Compound; Symmetry; Method; Absorption of a small sphere in water (400 to 700 nm) [μm²/μm³]
Zr₃Cu; Pm3̄n, #223; ML-DFT-r2SCAN; 15.0
Sc6SnP2Se3; C2/m; ML-DFT-r2SCAN; 16.1
Sr₂LaMg₃GaAu₃; P4̄m2, #115; ML-DFT-r2SCAN; 30.6
Sr2Pt3Al; Fmmm; ML-DFT-r2SCAN; 18.4
Sr₈LaB₂Pd₈Rh₂; R3̄m, #166; ML-DFT-r2SCAN; 24.6
MgHfAlAg; Pmmm; ML-DFT-r2SCAN; 17.3
LaYPd₂In₄; Amm2, #38; ML-DFT-r2SCAN; 16.2
SrCoRuSi₂; Amm2, #38; ML-DFT-r2SCAN; 17.5
Ba₂PdPt₃Bi₄; P4̄m2, #115; ML-r2SCAN+rVV10; 21.5
Sr₂Au₃In₄Al; P4̄m2, #115; ML-DFT-r2SCAN; 20.7
MoGaGe; Cmmm, #65; ML-DFT-r2SCAN; 7.45
LaBi₃; Immm, #71; ML-r2SCAN+rVV10; 13.7
Zr₄PdGe; R3̄, #148; ML-DFT-r2SCAN; 15.8
Nb₃V₆Ga₁₁GePd₈; P6̄m2, #187; ML-DFT-r2SCAN; 12.9
Ba3Ni2Ge2; Immm; ML-DFT-r2SCAN; 24.0
BaAuGa₂; R3̄m, #166; ML-DFT-r2SCAN; 22.0
Pd5AlGa; P4/mmm; ML-DFT-r2SCAN; 16.4
Sc8C4Se; R-3m; ML-DFT-r2SCAN; 16.4
ZrNiGe₃; Cmmm, #65; ML-DFT-r2SCAN; 11.8
Y₄Ir₂Fe; Imm2, #44; ML-DFT-r2SCAN; 15.3
BaNa2Zn6; P6/mmm; ML-DFT-r2SCAN; 29.0
Y₂IrPdIn₄; Amm2, #38; ML-DFT-r2SCAN; 16.2
Gd₂Sc₃; R3̄m, #166; ML-DFT-r2SCAN; 19.8
CrAsF; Pc, #7; ML-r2SCAN+rVV10; 13.7